| Formula | Space group | Method | Imaginary part of the dielectric function at 633 nm |
|---|---|---|---|
| LaSnIrMo5 | Imm2 | ML-DFT (r2SCAN) | 31.2 |
| intermetallic La8MgZn2 | #12 | ML-DFT (r2SCAN) | 23.5 |